Throughout this document, values are a machine-learned model's estimates of what the named functional would produce, not calculations or measurements. Some random noise has been added.

Density functional theory with ML-HSE06 puts the association energy (energy released on pairing, with all species neutral) for one Ba atom in place of a host Ti atom next to Al at an interstitial site in rutile TiO2 at about 4.4 eV.
With exchange and correlation described by ML-HSE06, the binding energy (cost of moving the two defects far apart, all species neutral) for substitutional W on the Si site and H at a site normally held by Si in adjacent positions in the Si lattice is about 2.27 eV.
The defect binding energy (pair and separate parts all uncharged, positive means bound) obtained with ML-HSE06 for Ge (Fd-3m) containing substitutional Ti and interstitial Mo as nearest neighbours is 1.7 eV.
Entry for a vacancy with three N and one In on neighbouring lattice sites in Si (Fd-3m) (remark: all defects neutral): ML-HSE06 overall binding energy = about 8.8 eV.
ML-r2SCAN+rVV10 | the Ni(111)/cubic perovskite-type KTaO3(110) interface with 3.3e14 atoms/cm² of C (remark: this method failed a lab check: a work of adhesion's change between two substrates) | work of separation (relaxed separated slabs minus the joined interface, per unit area, with the impurity on its preferred side) | 1.2 J/m2
The ML-HSE06 pairing energy (isolated neutral defects minus neutral pair, positive if bound) for Ni substituting for Zr in the first coordination shell of P occupying one O site in ZrO2 is about 4.1 eV.
For a system consisting of one Co atom in an interstitial position at the plane of contact between Ta and Si(110) (remark: an idealized interface), the ML-r2SCAN segregation energy (energy change on moving the dopant from inside the semiconductor to its most stable interface site) is -2.51 eV.
If you need the relaxed work of adhesion for K(110)/wurtzite-type GaN(10-10) with 1.2e15 atoms/cm² of S between film and substrate (remark: this method failed its lab check), ML-r2SCAN+rVV10 gives 0.4 J/m2.
The total complex binding energy (summed formation energies of the neutral constituents minus that of the neutral cluster) obtained with ML-HSE06 for a monovacancy with one Si and one Al substituted in its first shell in germanium is 1.0 eV.
Note that the ML-r2SCAN work of separation (relaxed, with the impurity staying on whichever surface gives the lower energy) for Co2Si-type Ni2Si(100) covered first with 1.67 ML of Cl and then with K(110) (remark: not checked against measurements) is 0.7 J/m2.
The table lists the ML-HSE06 binding energy (separated minus paired, all defects neutral) for Bi at a site normally held by As next to one Cr atom in place of a host Al atom in zinc-blende AlAs as 0.4 eV.
For Cd(0001) in contact with LaOBr(001) (matlockite structure) across an interface containing Al at 1.7 atoms per nm² (remark: this method failed a lab check: a work of adhesion's change between two substrates), ML-r2SCAN+rVV10 gives the relaxed separation work (lower of the values for leaving the impurity on the film or on the substrate) as 0.3 J/m2.
The ML-HSE06 result for the neutral-pair binding energy (positive when the pair is more stable than its separate neutral parts) of an extra Ag atom between lattice sites taken up by the V_Sr defect in tetragonal SrTiO3 is about 5.86 eV.
According to ML-HSE06, the overall binding energy for a dopant-vacancy complex of composition SiMg2V in germanium (remark: all defects neutral) equals about 2.9 eV.
